Estimates for ideal, clean interfaces

* R32 Ni3S2(01-12) on Cmcm Al2TiO5(010): ML-estimated r2SCAN+rVV10 (remark: this method failed a lab check: work of separation) work of separation W_sep 0.96 J m-2
* cubic PbTe (100) with a hexagonal CdS (10-10) overlayer: ML-estimated r2SCAN+rVV10 work of separation W_sep 0.44 J m-2
* hexagonal ZnS (0001)B with a cubic K (111) overlayer: ML-estimated r2SCAN+rVV10 (remark: this method failed a lab check: work of separation) work of separation W_sep 1.05 J m-2
* orthorhombic PtGe (001) with a tetragonal MnAl (201) overlayer: ML-estimated r2SCAN+rVV10 work of separation W_sep 2.82 J m-2